Machine-learning estimates, not calculations

Calculations on Pt3Sn(111)/TiB(210) (FeB type) with ML-r2SCAN+rVV10 (remark: this method has passed no lab check, and failed one on pairs that react) yield a work of separation of 3.99 J/m².
With ML-r2SCAN+rVV10, we obtain for P-6m2 WN(0001) on I4/mmm Na2HgO2(001) (remark: this method failed a lab check: work of separation) a work of separation of 1.02 J/m².
Calculations on P63/mmc PtSb(10-11) on Pm-3m FeCo(110) with ML-r2SCAN+rVV10 yield a work of separation of 2.87 J/m².
With ML-r2SCAN+rVV10, we obtain for I4/mmm VNi3(101) on P-3m1 Ag2F(10-10) a work of separation of 3.1 J/m².
Calculations on tetragonal ZnCN2(100) with a cubic LuRh2(111) overlayer with ML-r2SCAN+rVV10 (remark: this method failed a lab check: work of separation) yield a work of separation of 2.16 J/m².
With ML-r2SCAN+rVV10, we obtain for cubic MgSe2(100) with a cubic NbC(100) overlayer (remark: this method failed a lab check: work of separation) a work of separation of 0.8 J/m².
With ML-r2SCAN+rVV10, we obtain for CuPd(110)/Nb2O5(110) (B-type pentoxide type) (remark: this method failed a lab check: a work of adhesion's change between two substrates) a work of separation of 1.13 J/m².
With ML-r2SCAN+rVV10, we obtain for P63/mmc Ru(10-11) on P63/mmc CuAlO2(11-20) (remark: this method failed a lab check: work of separation) a work of separation of 1.91 J/m².
Calculations on Fd-3m C(110) on Immm LiC(011) with ML-r2SCAN+rVV10 yield a work of separation of 0.53 J/m².
Calculations on Pnma ScAlO3(100) on Fm-3m Rb2PbCl6(110) with ML-r2SCAN+rVV10 yield a work of separation of 0.42 J/m².
With ML-r2SCAN+rVV10, we obtain for tetragonal Nb5Ge3(101) with a tetragonal TaP(101) overlayer a work of separation of 3.82 J/m².
Calculations on orthorhombic CaZrO3(100) with an orthorhombic ZrGeTe4(010) overlayer with ML-r2SCAN+rVV10 yield a work of separation of 0.42 J/m².
Calculations on Pnma YF3(010) on P42/m PdS(100) with ML-r2SCAN+rVV10 yield a work of separation of 0.32 J/m².
With ML-r2SCAN+rVV10, we obtain for tetragonal InGaSb2(001) [zincblende (100)] with a cubic BaO(100) overlayer a work of separation of 0.77 J/m².
With ML-r2SCAN+rVV10, we obtain for cubic perovskite KTaO3(110) with a cubic VFeSb(100) overlayer a work of separation of 1.4 J/m².
Calculations on trigonal SiO2(01-11) with a hexagonal close-packed Os(10-11) overlayer with ML-r2SCAN+rVV10 (remark: this method failed a lab check: work of separation) yield a work of separation of 1.92 J/m².
Calculations on trigonal La2O2Se(01-11) with a bct In(001) overlayer with ML-r2SCAN+rVV10 (remark: this method failed a lab check: work of separation) yield a work of separation of 0.56 J/m².
Calculations on fluorite-type PtIn2(110) with a cubic SrTl(110) overlayer with ML-r2SCAN+rVV10 yield a work of separation of 1.61 J/m².
Calculations on cubic Nb3Pt(110) with a cubic SrMg(111) overlayer with ML-r2SCAN+rVV10 yield a work of separation of 2.87 J/m².
Calculations on Pb(111)/CaO(110) (rock salt type) with ML-r2SCAN+rVV10 (remark: this method failed a lab check: a work of adhesion's change between two substrates) yield a work of separation of 0.92 J/m².
With ML-r2SCAN+rVV10, we obtain for MgCu2-type YPt2(110) with a tetragonal TaMoN(001) overlayer a work of separation of 2.15 J/m².
Calculations on pyrite-type PdAs2(110) with a tetragonal Mo3B2(110) overlayer with ML-r2SCAN+rVV10 yield a work of separation of 3.57 J/m².
Calculations on P3121 GeO2(10-10) on F-43m GaAs(110) with ML-r2SCAN+rVV10 yield a work of separation of 1.63 J/m².
With ML-r2SCAN+rVV10, we obtain for monoclinic Ni3Sn4(20-1) with a cubic Ir(110) overlayer a work of separation of 4.11 J/m².